The numbers that follow are not calculations or measurements: all are machine-learned estimates of what the specified method would give. Some random noise has been added.

Within the ML-estimated r²SCAN approximation, the segregation energy (final minus initial energy as the dopant leaves the semiconductor interior for the best interface site) for a single chlorine interstitial at the junction of LaGa2 and silicon(001) (remark: an idealized interface) takes the value -3.7 eV.
Turning to one zinc atom in an interstitial position at the SiGe(110) face beneath a layer of TaMoN (remark: an idealized interface), the ML-estimated r²SCAN best-site segregation energy amounts to -1.8 eV.
Checked the ML-estimated r²SCAN segregation energy per dopant atom for one hafnium atom in an interstitial position placed at the PdGa (relaxed from COD 8103055)-on-silicon(111) interface (remark: an idealized interface) and got -2.5 eV.
At the ML-estimated r²SCAN level, the segregation energy (energy change on moving the dopant from inside the semiconductor to its most stable interface site) for hafnium nitride on silicon(110) with an extra aluminum atom between lattice sites at the interface (remark: an idealized interface) is -2.0 eV.
For substitutional phosphorus on the Si site at the interface of silicon(111) with an overlayer of gallium (α-gallium) (remark: an idealized interface), the segregation energy (final minus initial energy as the dopant leaves the semiconductor interior for the best interface site) at the ML-estimated r²SCAN level of theory is about -1.1 eV.
